Machine-learning estimates, not calculations

| compound | theory | remark | work of separation [J/m2] |
|---|---|---|---|
| Cu3NbS4 (110)/LaGaO3 (100) interface | surrogate r2SCAN+rVV10 | - | 1.19 |
| Pb2ZrTiO6 (110) [perovskite (100)]/AlAs (110) interface | surrogate r2SCAN+rVV10 | - | 1.39 |
| Nb2B3 (010)/BP (110) interface | surrogate r2SCAN+rVV10 | this method failed a lab check: work of separation | 3.41 |
| Sb (0001)/PtSi (111) interface | surrogate r2SCAN+rVV10 | this method has passed no lab check, and failed one on pairs that react | 1.05 |
| Pt (111)/TaAs (001) interface | surrogate r2SCAN+rVV10 | - | 5.87 |
| Li (110)/β-silicon nitride-type Si3N4 (10−10) interface | surrogate r2SCAN+rVV10 | this method failed its lab check | 1.8 |
| HfSiS (001)/YB4 (001) interface | surrogate r2SCAN+rVV10 | - | 1.45 |
| YbIn (100)/Bi2Ti4O11 (100) interface | surrogate r2SCAN+rVV10 | this method failed a lab check: work of separation | 2.25 |